According to ML-DFT-r2SCAN, a neutral Zr vacancy in Zr5Ga4 [P63/mcm] (Zr-rich) has a formation enthalpy of 2.5 eV.

At the ML-r2SCAN+rVV10 level, Pnna GeAsSe(001) on C2/m In2Ge2O7(010) (remark: this method failed a lab check) shows an ideal work of separation (W_sep) of 0.5 J m⁻².

At the ML-r2SCAN with HSE06 band edges level, a ZrRuSi contact on c-BN(001) (remark: this method failed a lab check) shows an n-type Schottky barrier height of 3.3 eV.

According to ML-HSE06 with spin–orbit coupling, the junction between Cd₀.₉₃₇₅Mg₀.₀₆₂₅Se₀.₂₅Te₀.₇₅ and CdS₀.₁₈₇₅Se₀.₀₆₂₅Te₀.₇₅, (001) orientation, at the in-plane lattice constant of Zn₀.₁₂₅Cd₀.₈₇₅Te (remark: this method failed a lab check) has a conduction band offset of CdS₀.₁₈₇₅Se₀.₀₆₂₅Te₀.₇₅ with respect to Cd₀.₉₃₇₅Mg₀.₀₆₂₅Se₀.₂₅Te₀.₇₅ of -0.1 eV.

According to an ML model of a dielectric-dependent hybrid with spin–orbit coupling, PbZr0.25Ti0.75O3/SrSnO3 on NaTa0.5Sb0.5O3(001) (remark: this method failed a lab check) has a valence band offset of PbZr₀.₂₅Ti₀.₇₅O₃ with respect to SrSnO₃ of 1.9 eV.

At the ML-DFT-r2SCAN level, the (150) surface of BaCa2Sn [Cmcm] shows an E_vac − E_F of 2.5 eV.

At the ML-r2SCAN with HSE06's shift level, Ta₂₃.₈Sn₅.₆O₇₀.₆ glass (remark: a learned potential made the glass; this method failed a lab check) shows a predicted E_Tauc of 4.5 eV.

At the ML-DFT-HSE06 level, Al₁₈.₁Si₁₅.₉Ta₃O₅₆.₈N₆.₃ glass (remark: a learned potential made the glass) shows a predicted electronic gap counting tail states of 4.6 eV.

According to ML-DFT-HSE06, SnHf10N2H8Br4 [P-1] has a predicted electronic band gap of 0.0 eV.

At the ML-HSE06 with spin–orbit coupling level, the junction between Al₀.₆₈₇₅Ga₀.₃₁₂₅As₀.₂₅Sb₀.₇₅ and Al₀.₅Ga₀.₅As₀.₂₅Sb₀.₇₅, (001) orientation, at the in-plane lattice constant of AlAs₀.₃₇₅Sb₀.₆₂₅ (remark: this method failed a lab check) shows a conduction band offset of Al₀.₅Ga₀.₅As₀.₂₅Sb₀.₇₅ with respect to Al₀.₆₈₇₅Ga₀.₃₁₂₅As₀.₂₅Sb₀.₇₅ of 0.0 eV.

At the ML-r2SCAN+rVV10 level, a (211)-oriented surface of barium manganese sulfide BaMn₃S₄ [P1, triclinic] shows an ionization energy of 4.8 eV.

At the ML-DFT-HSE06 level, CaGe₂Se₇SiSn₂Y₆ [P6̄m2, hexagonal] shows a predicted electronic band gap of 0.0 eV.

According to ML-r2SCAN+rVV10, a (101)-oriented surface of cesium actinium tin selenide CsAcSnSe₃ [P2₁/m, monoclinic] has an ionization energy of 4.1 eV.

According to ML-DFT-HSE06, CsYZn4S6 [R-3m] has a predicted electronic band gap of 3.1 eV.

According to ML-r2SCAN with HSE06 band edges, a TaSn₂ contact on GaN(0001̄) (remark: this method failed a lab check) has an n-type Schottky barrier height of 1.6 eV.

According to ML-DFT-r2SCAN, intermetallic Y₂MgRh₄Al [I4/mmm, tetragonal] has a modulus of rigidity (G) of 53 GPa.

At the ML-r2SCAN and r2SCAN+rVV10 level, TlGaTe2 [I4/mcm] shows a high-frequency relative permittivity of 11.

According to an ML model of the study of adsorption in HSE06 (starting from r2SCAN's structures), a (101)-oriented surface of palladium gold antimonide Pd₇AuSb₂ [I4/mmm, tetragonal] has an E_ads(N) from HSE06 of 1.6 eV.

At the ML-DFT-r2SCAN level, O₄₈P₄Rb₆Sr₂Ti₃W₉ [P1̄, triclinic] shows a static k value of 13.

At the ML-r2SCAN with HSE06 band edges level, v_Hg in mercury tin fluoride HgSnF₆ [R3̄, rhombohedral] (Δμ at the growth limit of lowest defect ΔH_f) (remark: further charges may be stable) shows a ΔH_f (E_F = E_VBM + E_g/2) of 2.8 eV.

According to ML-DFT-r2SCAN, the lithium gallium oxide LiGaO₂ [Pbca, orthorhombic] has a static k value of 7.

At the ML-DFT-r2SCAN level, glassy CoYFe (atomic ratio Co:Y:Fe = 87:7:6) (remark: a learned potential made the glass) shows an energy of formation ΔE_f of 0.1 eV/atom.

At the ML-r2SCAN+U level, the (111) surface of FeGaO3 [Cm] shows an ionization energy of 6.5 eV.

At the ML-DFT-r2SCAN level, Zn in Ta at 550 K shows a grain-boundary segregation free energy ΔG_seg of -0.8 eV.